MnCe₂Se₄ (Pc), (010)-oriented surface; ML-RPBE; adsorption energy of NH₂ calculated with the RPBE functional -0.42 eV
ordered Zr₀.₅Ti₁.₅As (I4mm), (103)-oriented surface; ML-r2SCAN; Cl adsorption energy (r2SCAN) -3.17 eV
AuPt₇ (Fm3̄m), (210)-oriented surface; ML-RPBE; adsorption energy of CO calculated with the RPBE functional -1.63 eV
ZnSrSb (P4/nmm), (100)-oriented surface; ML-r2SCAN; NH₃ adsorption energy (r2SCAN) -0.86 eV